Estimated by a model fitted to DFT

[ML-predicted r2SCAN+rVV10] Nb(110)/HgF2(110) stack (remark: this method failed a lab check: work of separation): separation work = 4.76 J m⁻²
[ML-predicted r2SCAN+rVV10] Fm-3m LaH2(110) on P63/m Nb3Se4(10-10): separation work = 1.3 J m⁻²
[ML-predicted r2SCAN+rVV10] Ba(110) in contact with TaN(10−11) (ε-TaN structure) (remark: this method has passed no lab check, and failed one on pairs that react): ideal work of separation (W_sep) = 1.93 J m⁻²
[ML-predicted r2SCAN+rVV10] F-43m ZnS(110) on Pnma SrCaSn(100): separation work = 0.89 J m⁻²
[ML-predicted r2SCAN+rVV10] Pt(001) on BeAl2O4(101) (olivine structure) (remark: this method failed a lab check: a work of adhesion's change between two substrates): ideal work of separation (W_sep) = 1.72 J m⁻²
[ML-predicted r2SCAN+rVV10] Ru(10-11)/Sr(10-10) stack: separation work = 2.56 J m⁻²
[ML-predicted r2SCAN+rVV10] Cd(0001) in contact with SrO(110) (rock salt type) (remark: this method failed a lab check: a work of adhesion's change between two substrates): ideal work of separation (W_sep) = 1.07 J m⁻²
[ML-predicted r2SCAN+rVV10] KAlF4(001)/CaF2(110) stack: separation work = 0.23 J m⁻²
[ML-predicted r2SCAN+rVV10] Cmcm Nb2B3(111) on P-6m2 MoP(10-10): separation work = 2.97 J m⁻²
[ML-predicted r2SCAN+rVV10] V(110) in contact with Ti-terminated Ti2GaC(0001) (211 MAX type) (remark: this method has passed no lab check, and failed one on pairs that react): ideal work of separation (W_sep) = 4.7 J m⁻²
[ML-predicted r2SCAN+rVV10] RbHoS2(11-20)/Ca2Si(001) stack: separation work = 0.9 J m⁻²
[ML-predicted r2SCAN+rVV10] Sc3InN(111)/MoSi2(101) stack: separation work = 3.26 J m⁻²
[ML-predicted r2SCAN+rVV10] Pd(100)/Bi12SiO20(100) stack (remark: this method failed a lab check: work of separation): separation work = 1.43 J m⁻²
[ML-predicted r2SCAN+rVV10] ScPt3(111)/Ca3VN3(010) stack (remark: this method failed a lab check: work of separation): separation work = 1.86 J m⁻²
[ML-predicted r2SCAN+rVV10] Pnma IrSi(101) on Fm-3m Cu(100): separation work = 3.24 J m⁻²
[ML-predicted r2SCAN+rVV10] P63/mmc MnBi(10-10) on Fd-3m C(111) (remark: this method failed a lab check: work of separation): separation work = 2.91 J m⁻²
[ML-predicted r2SCAN+rVV10] Pr(0001)/Y3TaO7(110) stack (remark: this method failed a lab check: work of separation): separation work = 1.85 J m⁻²
[ML-predicted r2SCAN+rVV10] Ti2GaN(0001)/NiTiO3(0001) stack (remark: this method failed a lab check: work of separation): separation work = 3.97 J m⁻²
[ML-predicted r2SCAN+rVV10] Ni3Si(100)/HfN(100) stack: separation work = 3.66 J m⁻²
[ML-predicted r2SCAN+rVV10] R-3m Sr2NBr(10-14) on I4/mcm RbN3(112): separation work = 0.48 J m⁻²
[ML-predicted r2SCAN+rVV10] trigonal La2O3(0001)/K2S(111) stack: separation work = 0.31 J m⁻²
[ML-predicted r2SCAN+rVV10] Hf5Te4(110)/Al(111) stack: separation work = 1.17 J m⁻²
[ML-predicted r2SCAN+rVV10] hexagonal NbN(10-10)/Y2C3(100) stack: separation work = 2.08 J m⁻²
[ML-predicted r2SCAN+rVV10] Os(0001) in contact with Pb-terminated PbTiO3(100) (tetragonal perovskite type) (remark: this method failed a lab check: a work of adhesion's change between two substrates): ideal work of separation (W_sep) = 1.07 J m⁻²